{"compound": "Sn4ZnLa3", "space_group": "#59", "system": "(100)-oriented surface", "method": "ML-DFT (r2SCAN)", "scalar surface stress ½ Tr f (positive if tensile) [N/m]": 0.83}